Predictions of a model fitted to DFT.

compound	space group	theory	E_form [eV/atom]
Co1 Ge3 N8 Y5	C2/m	ML-r2SCAN	-1.10
As1 Ge1 Ni1 Zr1	P4/nmm	ML-r2SCAN	-0.73
B1 Mg1 Y1	Cmcm	ML-r2SCAN	-0.34
Bi4 Te1 Y5	Immm	ML-r2SCAN+rVV10	-1.25